Surrogate-model predictions

With ML-predicted r²SCAN+rVV10, we obtain for I41/amd Mo2N(001) on P6/mmm NbAu2(11-20) a work of interfacial separation of 3.49 J/m^2.
With ML-predicted r²SCAN+rVV10, we obtain for HfH<sub>2</sub>(101) deposited on ThSe<sub>2</sub>(101) (remark: this method failed a lab check: work of separation) a work of interfacial separation of 0.88 J/m^2.
With ML-predicted r²SCAN+rVV10, we obtain for NaNO<sub>3</sub>(0001) deposited on CaPdF<sub>6</sub>(01-12) a work of interfacial separation of 0.52 J/m^2.
With ML-predicted r²SCAN+rVV10, we obtain for LuTaO<sub>4</sub>(010) deposited on Cs<sub>2</sub>O(0001) a work of interfacial separation of 0.4 J/m^2.
Calculations on TaSe<sub>3</sub>(10-1) deposited on NbAs(101) with ML-predicted r²SCAN+rVV10 yield a work of interfacial separation of 1.43 J/m^2.
With ML-predicted r²SCAN+rVV10, we obtain for Ia-3 Dy2O3(110) on I23 Bi12SiO20(110) a work of interfacial separation of 1.54 J/m^2.
Calculations on P-6m2 ZrTe(11-20) on Fm-3m Pd(100) with ML-predicted r²SCAN+rVV10 yield a work of interfacial separation of 3.15 J/m^2.
Calculations on Al-terminated V<sub>2</sub>AlC(0001) with an Au(111) overlayer with ML-predicted r²SCAN+rVV10 (remark: this method has passed no lab check, and failed one on pairs that react) yield a work of separation (WoS) of 3.01 J/m^2.
With ML-predicted r²SCAN+rVV10, we obtain for Pd<sub>3</sub>S(111) deposited on RbHoS<sub>2</sub>(0001) (remark: this method failed a lab check: work of separation) a work of interfacial separation of 0.47 J/m^2.
Calculations on CuS(0001) deposited on Ba<sub>3</sub>P<sub>4</sub>(110) with ML-predicted r²SCAN+rVV10 (remark: this method failed a lab check: work of separation) yield a work of interfacial separation of 1.2 J/m^2.
With ML-predicted r²SCAN+rVV10, we obtain for LaTe(100) deposited on V(110) a work of interfacial separation of 1.99 J/m^2.
Calculations on P6322 Ni3N(0001) on P-31m Ta2N(0001) with ML-predicted r²SCAN+rVV10 yield a work of interfacial separation of 6.13 J/m^2.
Calculations on Fm-3m TaN(100) on P2/c ScNbO4(010) with ML-predicted r²SCAN+rVV10 (remark: this method failed a lab check: work of separation) yield a work of interfacial separation of 1.72 J/m^2.
With ML-predicted r²SCAN+rVV10, we obtain for R-3 CaSnO3(0001) on P63/mmc BaNiO3(10-10) a work of interfacial separation of 1.34 J/m^2.
Calculations on R-3 Mo3Te4(01-12) on P63/mmc Tc(0001) with ML-predicted r²SCAN+rVV10 yield a work of interfacial separation of 1.55 J/m^2.
Calculations on Pm-3m ScPt3(100) on Fm-3m NiSi2(111) with ML-predicted r²SCAN+rVV10 yield a work of interfacial separation of 3.93 J/m^2.
With ML-predicted r²SCAN+rVV10, we obtain for Pd<sub>2</sub>Si(0001) deposited on CoPt(100) a work of interfacial separation of 3.56 J/m^2.
Calculations on HoTe(100) deposited on CaAgAs(10-10) with ML-predicted r²SCAN+rVV10 (remark: this method failed a lab check: work of separation) yield a work of interfacial separation of 1.29 J/m^2.
Calculations on NaTaO<sub>3</sub>(001) with a Ta(110) overlayer with ML-predicted r²SCAN+rVV10 (remark: this method failed a lab check: a work of adhesion's change between two substrates) yield a work of separation (WoS) of 2 J/m^2.
Calculations on β-MoTe<sub>2</sub>(001) deposited on Er(0001) with ML-predicted r²SCAN+rVV10 yield a work of interfacial separation of 2.22 J/m^2.
Calculations on Fm-3m Co(111) on C2 Ni5Ge3(100) with ML-predicted r²SCAN+rVV10 yield a work of interfacial separation of 3.54 J/m^2.
With ML-predicted r²SCAN+rVV10, we obtain for F-43m InP(100) on I-42m Cu2CdSiTe4(001) a work of interfacial separation of 1.09 J/m^2.
With ML-predicted r²SCAN+rVV10, we obtain for Ir(111) deposited on Na<sub>3</sub>Sb(0001) (remark: this method failed a lab check: work of separation) a work of interfacial separation of 1.45 J/m^2.
With ML-predicted r²SCAN+rVV10, we obtain for HfTe<sub>2</sub>(0001) deposited on Nb<sub>2</sub>Se(001) a work of interfacial separation of 0.56 J/m^2.
With ML-predicted r²SCAN+rVV10, we obtain for I4/m Ti5Te4(110) on I41/amd HfSiO4(110) (remark: this method failed a lab check: work of separation) a work of interfacial separation of 0.39 J/m^2.
With ML-predicted r²SCAN+rVV10, we obtain for VN(100) deposited on Ni<sub>2</sub>Si(001) a work of interfacial separation of 2.24 J/m^2.
Calculations on LaNi<sub>2</sub>(100) deposited on FeS<sub>2</sub>(100) with ML-predicted r²SCAN+rVV10 (remark: this method failed a lab check: work of separation) yield a work of interfacial separation of 2.48 J/m^2.
With ML-predicted r²SCAN+rVV10, we obtain for SiO<sub>2</sub>(001) [I-42d] deposited on ZnWO<sub>4</sub>(010) a work of interfacial separation of 1.8 J/m^2.
Calculations on Ti<sub>3</sub>SiC<sub>2</sub>(10-12) deposited on TaMoN(001) with ML-predicted r²SCAN+rVV10 yield a work of interfacial separation of 2.6 J/m^2.
Calculations on BaAg<sub>2</sub>(121) deposited on CoSi(100) with ML-predicted r²SCAN+rVV10 yield a work of interfacial separation of 2.02 J/m^2.
With ML-predicted r²SCAN+rVV10, we obtain for LaOF(001) deposited on SrAgP(10-14) a work of interfacial separation of 1.25 J/m^2.
Calculations on β-silicon nitride-structured Si<sub>3</sub>N<sub>4</sub>(0001) with a Ce(111) overlayer with ML-predicted r²SCAN+rVV10 (remark: this method failed its lab check) yield a work of separation (WoS) of 2.83 J/m^2.